Machine-learning estimates, not calculations

Compound; Space group; System; Theory; Result
monoclinic HfO2; P21/c; nearest-neighbor pair of substitutional Se on the O sublattice and a Mg atom occupying a Hf site; ML-HSE06; binding energy (attraction positive) for Mg_Hf(-2) + Se_O(+2) → Mg_Hf–Se_O(0) 2.25 eV
wurtzite ZnO; P63mc; complex of a Cu atom occupying a Zn site and an I atom occupying an O site; surrogate HSE06; energy lowering upon pairing, Cu_Zn(+1) + I_O(+1) → Cu_Zn–I_O(+2) 0.56 eV
monoclinic ZrO2; P21/c; extra Co atom between lattice sites next to one Ge atom in place of a host Zr atom; ML-HSE06; neutral-state association energy 1.01 eV
α-quartz SiO2; -; nearest-neighbor pair of interstitial C and Y on the Si site; estimated HSE06; binding energy (positive if they attract) (between neutral defects) 3.64 eV
bixbyite In2O3; -; La_In substitutional defect immediately neighbouring C occupying one O site; surrogate HSE06; binding energy of the neutral pair 0.05 eV
4H-SiC; -; Ga on C's site next to Ge on C's site; estimated HSE06; E_B (neutral) 0.12 eV
wurtzite AlN; -; nearest-neighbor pair of a Cl atom at an interstitial site and a Mg_Al substitution; ML-HSE06; fixed-charge binding energy (q = +1) 0.78 eV
rutile SnO2; -; Ca on Sn's site next to interstitial N; ML-HSE06; binding energy (positive if they attract) (Ca_Sn(-2) + N_i(+2) → Ca_Sn–N_i(0)) 2.63 eV
alpha-Ge; -; Sn replacing a Ge atom paired with interstitial Mn; ML-predicted HSE06; binding energy (positive if they attract) (Sn_Ge(0) + Mn_i(+2) → Sn_Ge–Mn_i(+2)) 0.07 eV
β-Ga2O3; C2/m; nearest-neighbour configuration of one H atom in an interstitial position and Cl at an interstitial site; ML-estimated HSE06; charge-conserving binding energy for Cl_i(-1) + H_i(+1) → Cl_i–H_i(0) 1.05 eV
bulk 2H-WSe2; -; complex of a Zn_W substitution and interstitial N; ML-estimated HSE06; association energy for Zn_W(0) + N_i(+1) → Zn_W–N_i(+1) 1.6 eV
2H-MoS2; -; V_S defect with Al substituting for Mo as its nearest neighbour; surrogate HSE06; binding energy of the neutral pair 0.59 eV
hexagonal BN; -; Ni_B substitution next to silicon in place of one boron atom; ML-HSE06; binding energy (attraction positive) for Ni_B(-2) + Si_B(-1) → Ni_B–Si_B(-3) 0.13 eV
wurtzite GaN; P63mc; Mn on Ga's site next to Y on Ga's site; ML-estimated HSE06; pair binding energy (Mn_Ga(-1) + Y_Ga(0) → Mn_Ga–Y_Ga(-1)) 0.08 eV
HfZrO4; Pc; substitutional Al on the Hf sublattice next to an extra, interstitial Mn atom, an ordered alloy; ML-predicted HSE06; complex binding energy for total charge +3 2.25 eV
alpha-Al2O3; R-3c; Al vacancy and Sn occupying one Al site on neighbouring sites; surrogate HSE06; binding energy of the complex formed via Sn_Al(+1) + v_Al(-1) → Sn_Al–v_Al(0) 1.19 eV
hexagonal GeO2; -; C on Ge's site next to interstitial H; ML-estimated HSE06; stabilization energy of the pair in C_Ge(0) + H_i(+1) → C_Ge–H_i(+1) 1.13 eV
hexagonal La2O3; -; nearest-neighbor pair of a vacancy on the O site and a Mg_La substitution; estimated HSE06; binding energy of the pair in charge state +1 0.75 eV
diamond cubic Si; Fd-3m; nearest-neighbour pair of Au on the Si sublattice and the Pd_Si substitutional defect; estimated HSE06; fixed-charge binding energy (q = -2) 1.37 eV
zinc-blende GaAs; -; Sr on Ga's site next to Ta on Ga's site; surrogate HSE06; neutral-state association energy 1.26 eV
cuprite (Cu2O); -; 1NN complex of C occupying one Cu site with the N_O substitutional defect; ML-estimated HSE06; Fermi-level-dependent binding energy at the conduction band's bottom 0.62 eV
sinoite (Si2N2O); -; first-neighbour pair formed by an interstitial Cl atom and one Na atom in an interstitial position; surrogate HSE06; pair binding energy for a Fermi level at the conduction band's bottom 0.77 eV
crystalline InGaZnO4, with Ga and Zn ordered in rows; -; Al on Zn's site next to interstitial Li; ML-HSE06; binding energy of the complex formed via Al_Zn(+1) + Li_i(+1) → Al_Zn–Li_i(+2) -0.42 eV
C; Fd-3m; nearest-neighbour pair of one As atom in place of a host C atom and an interstitial Mn atom; estimated HSE06; Fermi-level-dependent binding energy at mid-gap -0.5 eV